| formula | theory | remark | result |
|---|---|---|---|
| a-Sb₀.₉Tm₀.₁O₂.₄/4H-SiC | ML-r2SCAN with hybrid band edges | a learned potential made the glass; this method failed a lab check; 4f levels left out | conduction band offset (Sb₀.₉Tm₀.₁O₂.₄ relative to 4H-SiC) -1.16 eV |
| a-Tm₀.₆Zr₀.₄O₁.₂₄N₀.₃₁/Si | ML-r2SCAN with hybrid band edges | a learned potential made the glass; this method failed a lab check; 4f levels left out | conduction band offset (Tm₀.₆Zr₀.₄O₁.₂₄N₀.₃₁ relative to Si) 1.27 eV |
| a-GeO₂/GaSb | ML-r2SCAN with hybrid band edges | a learned potential made the glass; this method failed a lab check | conduction band offset (GeO₂ relative to GaSb) 1.08 eV |
| a-Al₀.₇Ta₀.₃O₁.₅₄N₀.₁₇/single-layer MoTe₂ | ML-r2SCAN with hybrid band edges | a learned potential made the glass; this method failed a lab check | conduction band offset (Al₀.₇Ta₀.₃O₁.₅₄N₀.₁₇ relative to MoTe₂) 1.07 eV |
| amorphous LaGaO3 on GaN | ML-r2SCAN with hybrid band edges | a learned potential made the glass; this method failed a lab check | conduction band offset (LaGaO₃ relative to GaN) 1.30 eV |
| a-Si₀.₆Mg₀.₄O₁.₆/single-layer MoSe₂ | ML-r2SCAN with hybrid band edges | a learned potential made the glass; this method failed a lab check | conduction band offset (Si₀.₆Mg₀.₄O₁.₆ relative to MoSe₂) 2.48 eV |
| a-Si₀.₈B₀.₂O₁.₃₈N₀.₃₅/4H-SiC | ML-r2SCAN with hybrid band edges | a learned potential made the glass; this method failed a lab check | conduction band offset (Si₀.₈B₀.₂O₁.₃₈N₀.₃₅ relative to 4H-SiC) 2.97 eV |
| a-Ga₀.₆Al₀.₄O₁.₅/Si₃Ge | ML-r2SCAN with hybrid band edges | a learned potential made the glass; this method failed a lab check | conduction band offset (Ga₀.₆Al₀.₄O₁.₅ relative to Si₃Ge) 0.24 eV |